Estimates for ideal, clean interfaces

ML-r2SCAN+rVV10 gives lanthanum(001)/ditantalum silicide (112) (remark: this method has passed no lab check, and failed one on pairs that react) an interfacial cleavage energy of 2.77 J/m2.
ML-r2SCAN+rVV10 predicts that Ag(111) on YB2(10−11) (aluminium diboride structure) (remark: this method has passed no lab check, and failed one on pairs that react) has an interfacial cleavage energy of 2 J/m2.
ML-r2SCAN+rVV10 predicts that Cmcm NiB(110) on P6/mmm TaB2(0001) has a work of separation (WoS) of 4.88 J/m2.
ML-r2SCAN+rVV10 gives vanadium(110)/W-terminated tungsten carbide (0001) (remark: this method has passed no lab check, and failed one on pairs that react) an interfacial cleavage energy of 6.08 J/m2.